CsMgZn₃As₂P (Pmm2)
functional: ML-r²SCANh
high-frequency dielectric constant: 8.1

Y₂RuO₅ (P6₃/mmc)
functional: ML-HSE06, on the structure from r²SCAN
HSE06 electronic dielectric constant: 4.76

NaTlRe₂F₁₂ (Cmce)
functional: ML-DFT-r2SCAN
high-frequency dielectric constant: 2.45

TmScO₃ (P6₃cm)
functional: ML-DFT-HSE06
high-frequency dielectric constant: 3.76

BeS₂O₇ (P1̄)
functional: ML-DFT-HSE06
high-frequency dielectric constant: 2.23

Ag3POSe3 (Cmc21)
functional: ML-DFT-r2SCAN
high-frequency dielectric constant: 7.14

CsLi₂Sb (Cmcm)
functional: ML-DFT-HSE06
high-frequency dielectric constant: 5.82

K₂ZnSiS₄ (I4̄)
functional: ML-DFT-r2SCAN
high-frequency dielectric constant ε∞ (r2SCAN): 3.97

Ti₅BeAlSn₂O₁₆ (C2/c)
functional: ML-r²SCAN+U and HSE06
high-frequency dielectric constant: 5.15

La₂Sm₂YN₅ (Cmc2₁)
functional: ML-DFT-HSE06
high-frequency dielectric constant: 7.94

K₄Rb₃Tl₂Ga₃F₁₈ (R3̄m)
functional: ML-DFT-r2SCAN
high-frequency dielectric constant ε∞ (r2SCAN): 2.30

EuZnIO₆ (P312)
functional: ML-DFT-HSE06
high-frequency dielectric constant: 3.75

BaMg₁₀V₆O₂₄F₄ (R3m)
functional: ML-DFT-HSE06
high-frequency dielectric constant: 3.10

Ca₃Ho₄O₉ (R3)
functional: ML-DFT-HSE06
high-frequency dielectric constant: 3.47

CuH₁₃C₁₁IN₇ (C2/c)
functional: ML-DFT-HSE06
high-frequency dielectric constant: 2.85

Ba₂ZrSe₄ (I4/mmm)
functional: ML-r²SCAN and r²SCAN+rVV10
high-frequency dielectric constant: 7.62